Mo$_3$Ag$_6$Se$_4$S$_8$ in Ibam, at 300 K; ML-r2SCAN+rVV10; isotopically pure lattice thermal conductivity: 0.8 W/(m K)
InMg$_2$AsTe$_2$ in P6$_3$mc, temperature: 300; ML-r2SCAN+rVV10; mean lattice thermal conductivity with one isotope of each element at 300 K by the Boltzmann equation in r2SCAN: 9 W/(m K)
CaTe$_2$ in Pnnm; ML-r2SCAN+rVV10; mean lattice thermal conductivity with one isotope of each element at 300 K by the Boltzmann equation in r2SCAN: 2.0 W/(m K)
Al$_2$Ge$_2$O$_7$ in Fd$\bar{3}$m, at 300 K; ML-r2SCAN; isotopically pure lattice thermal conductivity: 5 W/(m K)
lithium magnesium orthosilicate in Pmn2$_1$, at 300 K; ML-r2SCAN; isotopically pure lattice thermal conductivity: 18 W/(m K)
MnCa$_2$Te$_3$ in P$\bar{1}$, at 300 K; ML-r2SCAN; isotopically pure lattice thermal conductivity: 1.3 W/(m K)
SmCuW2O8 in P-1, at 300 K; ML-r2SCAN; isotopically pure lattice thermal conductivity: 2.0 W/(m K)
BaTeS$_2$ in Immm, at 300 K; ML-r2SCAN+rVV10; isotopically pure lattice thermal conductivity: 1.4 W/(m K)
Mo$_2$Zn$_3$O$_9$ in R$\bar{3}$c; ML-r2SCAN; mean lattice thermal conductivity with one isotope of each element at 300 K by the Boltzmann equation in r2SCAN: 1.4 W/(m K)
ordered In$_{0.25}$Al$_{0.75}$P in P$\bar{4}$3m, at 300 K; ML-r2SCAN+rVV10; isotopically pure lattice thermal conductivity: 36 W/(m K)
ordered Ga$_{0.5}$Al$_{0.5}$Se in I4/mcm, at 300 K; ML-r2SCAN+rVV10; isotopically pure lattice thermal conductivity: 4 W/(m K)
Sr2Pb3O8 in C2/m, at 300 K; ML-r2SCAN+U; isotopically pure lattice thermal conductivity: 6 W/(m K)
CsF$_2$ in Fm$\bar{3}$m, at 300 K; ML-r2SCAN; isotopically pure lattice thermal conductivity: 1.7 W/(m K)
Rb2LiBiO3 in Pnma; ML-r2SCAN; mean lattice thermal conductivity with one isotope of each element at 300 K by the Boltzmann equation in r2SCAN: 1.0 W/(m K)
Li$_2$Ge$_2$S$_5$ in Imm2, at 300 K; ML-r2SCAN+rVV10; isotopically pure lattice thermal conductivity: 10 W/(m K)
CdI2 in P-3m1, temperature: 300; ML-r2SCAN+rVV10; mean lattice thermal conductivity with one isotope of each element at 300 K by the Boltzmann equation in r2SCAN: 1.1 W/(m K)
Pa$_2$N$_3$Cl in C2/m, at 300 K; ML-r2SCAN+rVV10; isotopically pure lattice thermal conductivity: 7 W/(m K)
ordered Mg$_{0.25}$Hg$_{0.75}$As$_4$ in P2$_1$, temperature: 300; ML-r2SCAN; mean lattice thermal conductivity with one isotope of each element at 300 K by the Boltzmann equation in r2SCAN: 0.4 W/(m K)
Hg$_2$InZnTlTe$_5$ in Cc, at 300 K; ML-r2SCAN+rVV10; isotopically pure lattice thermal conductivity: 0.3 W/(m K)
SrAlPtF9 in R-3; ML-r2SCAN; mean lattice thermal conductivity with one isotope of each element at 300 K by the Boltzmann equation in r2SCAN: 1.5 W/(m K)
GaAsO$_4$·H$_2$O in C2/c; ML-r2SCAN; mean lattice thermal conductivity with one isotope of each element at 300 K by the Boltzmann equation in r2SCAN: 5 W/(m K)
Mg$_2$RaAsP in P3m1, at 300 K; ML-r2SCAN; isotopically pure lattice thermal conductivity: 5 W/(m K)
Na$_2$OF$_4$ in C2/c, at 300 K; ML-r2SCAN+U; isotopically pure lattice thermal conductivity: 1.7 W/(m K)
GaBO3 in R3m, temperature: 300; ML-r2SCAN; mean lattice thermal conductivity with one isotope of each element at 300 K by the Boltzmann equation in r2SCAN: 20 W/(m K)